Within ML-DFT-r2SCAN, amorphous Al0.83Sc0.08Sr0.09O1.46 (remark: a learned potential made the glass) is found to have a ΔE_f of -3.2 eV/atom.

amorphous titanium silicon aluminum yttrium oxynitride (Si/(Ti+Si+Al+Y) = 0.27, Al/(Ti+Si+Al+Y) = 0.14, Y/(Ti+Si+Al+Y) = 0.04, N/(N+O) = 0.22) was studied in ML-DFT-r2SCAN (remark: a learned potential made the glass), where its ΔE_f equals -2.6 eV/atom.

amorphous Ga0.17Sb0.08S0.75 was studied in ML-r2SCAN+D3 (remark: a learned potential made the glass), where its ΔE_f equals -0.2 eV/atom.

Within ML-DFT-r2SCAN, amorphous Al51Ta25La24 oxide (remark: a learned potential made the glass) is found to have a ΔE_f of -3.3 eV/atom.

Within ML-r2SCAN+D3, amorphous Ge0.49As0.05Te0.46 (remark: a learned potential made the glass) is found to have a ΔE_f of 0.1 eV/atom.

amorphous Y0.38Si0.33Ti0.29O1.81 was studied in ML-DFT-r2SCAN (remark: a learned potential made the glass), where its ΔE_f equals -3.3 eV/atom.

amorphous As0.33Te0.6Se0.07 was studied in ML-r2SCAN+D3 (remark: a learned potential made the glass), where its ΔE_f equals 0.1 eV/atom.

Within ML-DFT-r2SCAN, amorphous 69.1SiO₂-26.2SrO-4.7Sc₂O₃ (mol%) (remark: a learned potential made the glass) is found to have a ΔE_f of -3.1 eV/atom.

amorphous Al38Mg29Ti16Si17 oxide was studied in ML-DFT-r2SCAN (remark: a learned potential made the glass), where its ΔE_f equals -3.0 eV/atom.

Within ML-r2SCAN+D3, amorphous Ge0.15Si0.17Se0.68 (remark: a learned potential made the glass) is found to have a ΔE_f of -0.3 eV/atom.

amorphous Ta0.79Y0.15Ti0.06O2.32 was studied in ML-DFT-r2SCAN (remark: a learned potential made the glass), where its ΔE_f equals -2.9 eV/atom.

Within ML-DFT-r2SCAN, amorphous As92Al5Ti3 oxide (remark: a learned potential made the glass) is found to have a ΔE_f of -1.9 eV/atom.